Machine-learning estimates for materials that may not exist.

We ran ML-HSE06 + SOC on Si/Al₀.₁₂₅Ga₀.₈₇₅As₀.₉₃₇₅P₀.₀₆₂₅ (substrate: GaAs(001)) (remark: this method failed a lab check) and found that its valence band discontinuity ΔEv (positive if higher in Si) is -0.01 eV.